Surrogate-model predictions

ZnO, carbon–silver complex (C_O–Ag_Zn) by ML-DFT-HSE06 -> binding energy of the complex for (Ag_Zn–C_O)^{•••••} formed from Ag_Zn^{•} + C_O^{••••} (energy released on pairing) 2.93 eV
corundum Al2O3, palladium interstitial migration, +4 charge state by surrogate DFT-r2SCAN -> migration barrier 4.17 eV